Values estimated by a neural network for known or invented materials.

Formula; Symmetry; Functional; C66 [GPa]
Ca2Ge14Pd3Rh7; No. 8; ML-r2SCAN meta-GGA; 54.2
LiNiSn; P21/m; ML-r2SCAN meta-GGA; 40.1
SrCoAu5; No. 123; ML-r2SCAN meta-GGA; 27.4
YTh2Zn2Cu6Ag; Cmmm; ML-r2SCAN meta-GGA; 33.0
Ti9TeSe17; No. 8; ML-r²SCAN+rVV10; 32.7
La3Ni2Si2; Immm; ML-r2SCAN meta-GGA; 26.4
TaMo2Si6; No. 21; ML-r2SCAN meta-GGA; 163.0
LaYAu2Bi4; No. 99; ML-r²SCAN+rVV10; 32.6